Estimates, from a fitted model

For each compound: ML-estimated band gap [electron-volts]; ML-estimated characteristic Debye temperature [K]; ML-estimated melting point T_m [K]
K2CdSn3S8 | 2.35 201 961
Rb2TiK2S4 (P4_2/mcm, #132) | 2.97 189 1082
CsNbCuS3 | 1.34 210 1203
Sr2KTa3O10 | 3.79 398 1925
K2CdGe2Se6 | 2.19 169 886
Y0.98Dy0.02VO4 (I4_1/amd, #141) | 3.78 471 2079
Li2Si0.7Ge0.3PbS4 | 2.54 265 1144
Cu1.3Ag0.7ZnSnSe4 | 0.99 225 1074
Cd0.46Hg0.54Se | 0.70 161 1169
Cs2LiS4Ta | 3.35 149 1136
SrDy2Ti3O9.8S0.2 | 2.97 511 1975
CsPWO6 | 3.65 319 1351
Na2In2SnS6 | 2.65 200 966
Al0.68Cd0.55Sb0.45Se0.32 | 1.39 217 1076
LiSc2F7 | 9.48 479 1229
Tb4InSbS9 | 2.06 272 1483
BaSr2(SO4)3 | 8.10 353 1219
MgTa1.98Sb0.02O6 | 4.27 526 2081
RbCoGeS4 | 2.06 221 1078
Ge2Se3 (P-31c) | 1.82 173 805
Cs2PtBr4I2 | 1.52 114 747
TaIrSn0.75Al0.25 | 1.37 283 2045
LaBr0.22I0.78O | 4.85 206 1632
CuAsSeS2 | 1.44 236 721